Surrogate-model predictions

When tetragonal Nb3B2 (110) deposited on cubic GaN (110) is calculated with surrogate r2SCAN+rVV10 (remark: this method failed a lab check: work of separation), the work of separation W_sep is 3.82 J m-2.

When B2 HoRh (110) deposited on orthorhombic PtGe2 (110) is calculated with surrogate r2SCAN+rVV10, the work of separation W_sep is 2.74 J m-2.

We ran surrogate r2SCAN+rVV10 on β′-NbRu (111) deposited on fergusonite GdNbO4 (010) (remark: this method failed a lab check: work of separation) and found that its work of separation W_sep is 1.73 J m-2.

When P4/mmm TiAl(101) on P6/mmm YCu5(0001) is calculated with surrogate r2SCAN+rVV10, the work of separation W_sep is 3.73 J m-2.

We ran surrogate r2SCAN+rVV10 on orthorhombic BiTi8O7 (010) deposited on tetragonal MnAl (001) and found that its work of separation W_sep is 2.42 J m-2.

We ran surrogate r2SCAN+rVV10 on trigonal Er2O2Se (0001) deposited on tetragonal Bi2O2Se (112) and found that its work of separation W_sep is 0.67 J m-2.

We ran surrogate r2SCAN+rVV10 on P63/mmc Ta3AlC2(0001) on I4/mcm Hf2Si(101) and found that its work of separation W_sep is 4.46 J m-2.

We ran surrogate r2SCAN+rVV10 on cubic GeTe (111) deposited on tetragonal Sr4P2O (101) and found that its work of separation W_sep is 1.03 J m-2.

When D022 NbGa3 (101) deposited on hexagonal Li3P (0001) is calculated with surrogate r2SCAN+rVV10 (remark: this method failed a lab check: work of separation), the work of separation W_sep is 1.34 J m-2.

When brookite-structured TiO2 (110) with a Li (110) overlayer is calculated with surrogate r2SCAN+rVV10 (remark: this method failed a lab check: a work of adhesion's change between two substrates), the work of separation W_sep is 2.56 J m-2.

When hexagonal NbB2 (10-11) deposited on cubic NaCl (110) is calculated with surrogate r2SCAN+rVV10 (remark: this method failed a lab check: work of separation), the work of separation W_sep is 0.52 J m-2.

When P63/mmc NiSb(0001) on Cmcm TiSi2(021) is calculated with surrogate r2SCAN+rVV10, the work of separation W_sep is 3.46 J m-2.

When hexagonal K3P (10-10) deposited on cubic BaF2 (111) is calculated with surrogate r2SCAN+rVV10, the work of separation W_sep is 0.23 J m-2.

We ran surrogate r2SCAN+rVV10 on orthorhombic Ti3B4 (001) deposited on orthorhombic Ca3SiO (100) (remark: this method failed a lab check: work of separation) and found that its work of separation W_sep is 0.95 J m-2.

When cubic LaPd3 (110) deposited on tetragonal AlInAs2 (001) [zincblende (100)] is calculated with surrogate r2SCAN+rVV10 (remark: this method failed a lab check: work of separation), the work of separation W_sep is 2.08 J m-2.

When Ti2N (101) with a Mg (0001) overlayer is calculated with surrogate r2SCAN+rVV10 (remark: this method has passed no lab check, and failed one on pairs that react), the work of separation W_sep is 2.07 J m-2.